Surrogate-model predictions

1. alpha-quartz SiO2, 1NN complex of one B atom in place of a host Si atom with an extra O atom between lattice sites: ML-estimated HSE06 E_B (neutral) 1.99 eV
2. HfZrO4 (space group Pc), Se on O's site next to Ta on Hf's site, an ordered alloy: ML-predicted HSE06 binding energy (positive if they attract) (Se_O(0) + Ta_Hf(+1) → Se_O–Ta_Hf(+1)) 0.35 eV
3. monoclinic HfO2, fluorine atom at an interstitial site next to interstitial nitrogen: ML-predicted HSE06 binding energy when E_F lies at the host's own trapped hole's level 0.46 eV
4. zinc-blende InP, Al substituting for In next to Ga on the In site: ML-HSE06 binding energy evaluated at mid-gap -0.04 eV
5. wurtzite ZnO, fluorine interstitial beside a N_O substitution: ML-predicted HSE06 binding energy for N_O(0) + F_i(0) → N_O–F_i(0) 1.1 eV
6. cubic Sc2O3 (space group Ia-3), Ti_Sc-Ni_i complex: ML-HSE06 binding energy (positive if they attract) (Ti_Sc(+1) + Ni_i(+2) → Ti_Sc–Ni_i(+3)) -0.26 eV
7. cubic In2O3, Se_O substitutional defect in the first coordination shell of a single Cu interstitial: ML-HSE06 binding energy, neutral complex from neutral partners 0.42 eV
8. 3C-SiC (space group F-43m), K at an interstitial site with substitutional Au on the C site as its nearest neighbour: ML-predicted HSE06 charge-conserving binding energy for Au_C(0) + K_i(+1) → Au_C–K_i(+1) 0.63 eV
9. diamond-cubic Ge (space group Fd-3m), Cd_Ge substitutional defect as a nearest neighbour of a single O interstitial: ML-predicted HSE06 binding energy (positive if they attract) (Cd_Ge(-2) + O_i(0) → Cd_Ge–O_i(-2)) -0.08 eV
10. cubic GaP, vacancy left by a missing Ga atom immediately neighbouring Co at an interstitial site: estimated HSE06 defect-pair binding energy for v_Ga(-1) + Co_i(+1) → v_Ga–Co_i(0) 1.44 eV
11. β-Ga2O3, nearest-neighbour configuration of a vacant Ga site and Re substituting for Ga: surrogate HSE06 reaction energy gain for Re_Ga(+2) + v_Ga(-1) → Re_Ga–v_Ga(+1) 2.63 eV
12. α-quartz GeO2 (space group P3121), substitutional Si on the Ge site immediately neighbouring Mo on the Ge sublattice: ML-estimated HSE06 binding energy for all-neutral constituents 0.11 eV